A fitted model's guesses for known or invented materials.

NbP2S6 [P1, triclinic] / ML-r²SCAN+rVV10 / mean electron mass: 2.22 electron masses
lead(IV) chloride [I4/mmm, tetragonal] / ML-r²SCAN+rVV10 / mean electron mass: 0.55 electron masses
PdAuBr5 [P-1, triclinic] / ML-r2SCAN meta-GGA / mean electron mass: 1.05 electron masses
KCuMgTe2 [Pmmn] / ML-r2SCAN meta-GGA / mean electron mass: 0.28 electron masses
Mg3(SbO4)2 [P21/c, monoclinic] / ML-r2SCAN meta-GGA / mean electron mass: 0.41 electron masses
NH4AlCO4 [Cc, monoclinic] / ML-r²SCAN, without spin-orbit coupling, over all directions / mean electron mass: 0.66 electron masses
Sr2SnSe4 [Pnma, orthorhombic] / ML-r²SCAN+rVV10 / mean electron mass: 0.64 electron masses
La3ScSe6 [Cmc21, orthorhombic] / ML-r2SCAN meta-GGA / mean electron mass: 1.65 electron masses